Estimates, from a fitted model

For each compound: ML-estimated fundamental band gap [electron-volts]; ML-estimated Young modulus [GPa]; ML-estimated characteristic Debye temperature [K]; ML-estimated bulk modulus [GPa]; ML-estimated volume per atom [Å³]
Sc0.2Ti0.8O1.9259 (P4_2/nmc, tetragonal): 3.4 209 640 190 10.68
Br0.9I0.1OY: 5.4 63 250 41 20.8
La5Cu6.0135Sn0.3165S7O4: 2.3 104 310 80 17.54
Cs2SnBr3Cl3 (Fm-3m, cubic): 3.5 14.1 120 11 33.4
Cs3Sb1.96Bi0.04Cl9: 2.9 18.5 150 14 33.2
Ni0.9Pd0.1S2: 0.31 132 410 80 15.65
Tl1.8Rb0.2ZnI4: 3.0 16.8 99 12 39.4
Mn0.08Zn0.92H16C6N2Cl4O (P212121): 3.8 15.5 260 13 10.96
Hg0.96Fe0.04O: 2.2 42.5 150 55 15.98
Sr3Sn0.9Bi2.1Se8: 0.76 52 200 41 28.6
KIn3S5: 2.4 45.3 220 35 24.5
K2Sn2(FCl)3: 3.9 24.8 190 19 24.2
MnP3.8As0.2: 0.25 268 680 120 14.65
Rb2InGaTe4: 1.7 26.8 140 18 35.6
Pr5As2O10Cl0.9I0.1: 3.6 101 330 90 16.40
TlSbSeS: 1.3 27.4 150 22 27.4
AgCu1.9Sr0.1PSe4: 1.6 52 210 60 21.9
CrBi25O39: 2.7 74 230 58 16.35
Nd3Mn5As3O7: 0.9 114 320 80 15.48
KNdGeS4: 3.2 37.1 220 27 25.9
Na2Y2Fe2O7: 2.2 144 490 120 12.46
RbAlZn2S3Cl2: 4.5 34.1 220 21 25.3
Li2ZnGe2S6 (Cc, monoclinic): 3.3 52 310 36 20.8
Bi0.93Y0.07VO4: 2.6 92 320 80 13.78